ML estimates for materials that may not exist:

Calculations on the Ga0.9375In0.0625Sb–gallium antimonide heterointerface (substrate: AlAs0.5Sb0.5(001)) with ML-HSE06 + spin-orbit coupling (remark: this method failed a lab check) yield a valence band lineup (In0.0625Ga0.9375Sb measured from GaSb) of 0.03 eV.

With ML-HSE06 + spin-orbit coupling, we obtain for the ZnTe0.6875Se0.3125–Ga0.6875In0.3125As heterointerface (substrate: In0.875Al0.125As(001)) (remark: this method failed a lab check) a valence band lineup (ZnSe0.3125Te0.6875 measured from In0.3125Ga0.6875As) of -0.38 eV.

Calculations on the AlP0.1875As0.8125–Al0.25In0.75P heterointerface (substrate: Al0.8125Ga0.1875P(001)) with ML-HSE06 + spin-orbit coupling (remark: this method failed a lab check) yield a valence band lineup (AlAs0.8125P0.1875 measured from In0.75Al0.25P) of -0.13 eV.

Calculations on the indium arsenide–Al0.625Ga0.375As heterointerface (substrate: InP(001)) with ML-HSE06 + spin-orbit coupling (remark: this method failed a lab check) yield a valence band lineup (InAs measured from Ga0.375Al0.625As) of 0.31 eV.

With ML-HSE06 + spin-orbit coupling, we obtain for Al0.0625Ga0.9375As/GaAs0.25Sb0.75 on GaP(001) (remark: this method failed a lab check) a valence band lineup (Al0.0625Ga0.9375As measured from GaAs0.25Sb0.75) of -1.01 eV.

With ML-HSE06 + spin-orbit coupling, we obtain for the Zn0.625Mg0.375S0.375Se0.625–Ga0.6875In0.3125As heterointerface (substrate: AlAs0.5625Sb0.4375(001)) (remark: this method failed a lab check) a valence band lineup (Zn0.625Mg0.375S0.375Se0.625 measured from In0.3125Ga0.6875As) of -1.32 eV.

With ML-HSE06 + spin-orbit coupling, we obtain for the Ga0.5In0.5P–Ga0.25Al0.75Sb heterointerface (substrate: In0.5625Al0.4375P(110)) (remark: this method failed a lab check) a valence band lineup (In0.5Ga0.5P measured from Al0.75Ga0.25Sb) of -1.25 eV.

Calculations on the Zn0.6875Mg0.3125O–Ga0.75In0.25N heterointerface (substrate: Al0.1875Ga0.8125N(10−10)) with ML-HSE06 + spin-orbit coupling (remark: this method failed a lab check) yield a valence band lineup (Mg0.3125Zn0.6875O measured from In0.25Ga0.75N) of -0.46 eV.